# Neural-network predictions for real and hypothetical materials

Interstitial Li in In2LaN3 (space group Cmc21) (in the growth that favours it most) was studied in ML-r²SCAN with HSE06 band edges (remark: further charges may be stable), where its E_form at the VBM (q = 0) equals 1.13 eV.

Within ML-r2SCAN meta-GGA, Sr2Y2O5 (space group Ima2) is found to have a predicted volume deformation potential of the minimum direct band gap of -1.34 eV.

ZnAl2I2Cl6 (space group P-3) was studied in ML-r2SCAN meta-GGA, where its band gap Eg neglecting spin-orbit coupling (r2SCAN) equals 3.36 eV.

Within ML-r2SCAN meta-GGA, Ag3Pd7 (space group P-1) is found to have a resistivity–mean free path product (ρλ) of 11.7 ×10⁻¹⁶ Ω m².